ML estimates for materials that may not exist (not calculations)

Calculations on monoclinic As1 Cs1 Ge1 Pd2 in P2<sub>1</sub>/m with ML-r²SCAN yield a root mean square (RMS) electron velocity on the Fermi surface of 5.39 ×10⁵ m/s. With ML-r²SCAN, we obtain for tetragonal Ga6 Nb1 Se1 in P4/mmm a root mean square (RMS) electron velocity on the Fermi surface of 6.05 ×10⁵ m/s. With ML-r²SCAN, we obtain for trigonal Pb1 Pd2 Ti2 in P3m1 a root mean square (RMS) electron velocity on the Fermi surface of 2.61 ×10⁵ m/s. Calculations on Pt2As in P63/mmc with ML-r²SCAN yield a root mean square (RMS) electron velocity on the Fermi surface of 7.22 ×10⁵ m/s. Calculations on monoclinic Ag1 Ga1 Ru2 Sc4 in Pm with ML-r²SCAN yield a root mean square (RMS) electron velocity on the Fermi surface of 3.56 ×10⁵ m/s. With ML-r²SCAN, we obtain for tetragonal Au2 Ba1 Cu4 in P4<sub>2</sub>/mnm a root mean square (RMS) electron velocity on the Fermi surface of 6.68 ×10⁵ m/s. Calculations on tetragonal Ca5 Ga4 Ru3 Y6 in P4mm with ML-r²SCAN yield a root mean square (RMS) electron velocity on the Fermi surface of 2.67 ×10⁵ m/s. With ML-r²SCAN, we obtain for DyMg12Fe3Sn6Pt3 in P-3m1 a root mean square (RMS) electron velocity on the Fermi surface of 3.76 ×10⁵ m/s.